Within ML-HSE06, a Br interstitial (Br_i) in orthorhombic K3AlBr6 [Pna21] (remark: further charges may be stable) is found to have a (−/0) acceptor level above the valence band of 1.79 eV.

the a-Ba0.7Ga0.3O1.59N0.18/GaN interface was studied in ML-r2SCAN with hybrid band edges (remark: a learned potential made the glass; this method failed a lab check), where its CBO (Ba0.7Ga0.3O1.59N0.18 minus GaN) equals 1.22 eV.

Within ML-r2SCAN on a learned potential's paths, diffusion of interstitial Cu in cubic Cu2TaAg [Fm-3m] (path: the easiest) is found to have a migration barrier Em of 0.12 eV.

Within ML-r2SCAN, orthorhombic Nb4Ge2B [Pbam] is found to have a formation energy per atom of -0.53 eV per atom.